Estimates for ideal, clean interfaces

{"compound": "tetragonal LiOH (001) on top of tetragonal K2PtCl4 (001)", "method": "estimated r²SCAN+rVV10", "W_sep [J m⁻²]": 0.3}
{"compound": "Pbcn FeAl3Si2(001) on P42/mnm CrO2(110)", "method": "estimated r²SCAN+rVV10", "W_sep [J m⁻²]": 3.46}
{"compound": "cubic TbMg (100) on top of cubic Cu3VSe4 (100)", "method": "estimated r²SCAN+rVV10", "remark": "this method failed a lab check: work of separation", "W_sep [J m⁻²]": 2.34}
{"compound": "cubic ScF3 (110) on top of cubic SrTiO3 (100)", "method": "estimated r²SCAN+rVV10", "W_sep [J m⁻²]": 0.77}
{"compound": "Fm-3m La(110) on P4/nmm TaMoN(001)", "method": "estimated r²SCAN+rVV10", "W_sep [J m⁻²]": 2.02}
{"compound": "Au (111)/SnO (001)", "method": "estimated r²SCAN+rVV10", "remark": "this method failed a lab check: a work of adhesion's change between two substrates", "W_sep [J m⁻²]": 1.07}
{"compound": "P63/mmc Sr(0001) on I4/mmm TaNi2(112)", "method": "estimated r²SCAN+rVV10", "W_sep [J m⁻²]": 2.33}
{"compound": "orthorhombic SrNbO3 (010) on top of tetragonal Gd2BiO2 (001)", "method": "estimated r²SCAN+rVV10", "W_sep [J m⁻²]": 2.44}
{"compound": "Fm-3m CaF2(110) on F-43m BeS(110)", "method": "estimated r²SCAN+rVV10", "W_sep [J m⁻²]": 0.78}
{"compound": "hexagonal Zr5Si3 (10-11) on top of orthorhombic BaCu2S2 (001)", "method": "estimated r²SCAN+rVV10", "remark": "this method failed a lab check: work of separation", "W_sep [J m⁻²]": 3.28}
{"compound": "monoclinic TiO (001) on top of cubic LiTl (111)", "method": "estimated r²SCAN+rVV10", "W_sep [J m⁻²]": 1.61}
{"compound": "rhombohedral InSe (0001) on top of tetragonal ThCl4 (101)", "method": "estimated r²SCAN+rVV10", "W_sep [J m⁻²]": 0.17}